Machine-learning estimates, not calculations

{"formula": "zinc-blende ZnSe", "case": "one Mn atom in place of a host Zn atom next to the Al_Zn substitutional defect", "xc": "ML-estimated HSE06", "binding energy (Fermi level at the valence band's top) [eV]": -0.18}
{"formula": "C", "sg": "Fd-3m", "case": "Au on C's site next to Mg on C's site", "xc": "ML-predicted HSE06", "binding energy evaluated at the valence band's top [eV]": 5.49}
{"formula": "rhombohedral LaAlO3", "case": "phosphorus at a lanthanum site paired with a tungsten atom occupying a lanthanum site", "xc": "surrogate HSE06", "association energy for P_La(-3) + W_La(-1) → P_La–W_La(-4) [eV]": 1.2}
{"formula": "α-Al2O3", "case": "empty Al lattice site and a single C atom replacing O on neighbouring sites", "xc": "ML-HSE06", "binding energy of the -5 complex [eV]": -1.54}
{"formula": "wurtzite ZnO", "case": "complex of barium substituting for zinc and a sulfur atom occupying an oxygen site", "xc": "estimated HSE06", "neutral-state association energy [eV]": -0.15}
{"formula": "wurtzite AlN", "case": "Ga_N-Mn_Al pair", "xc": "surrogate HSE06", "association energy for Ga_N(0) + Mn_Al(-1) → Ga_N–Mn_Al(-1) [eV]": 0.99}
{"formula": "α-GaN", "case": "complex of Lu on the Ga sublattice and an extra Cr atom between lattice sites at nearest-neighbour separation", "xc": "ML-estimated HSE06", "charge-conserving binding energy for Lu_Ga(0) + Cr_i(+1) → Lu_Ga–Cr_i(+1) [eV]": 0.28}
{"formula": "ZB InP", "case": "N_P-Ti_In pair", "xc": "estimated HSE06", "binding energy of the pair in charge state 0 [eV]": 0.13}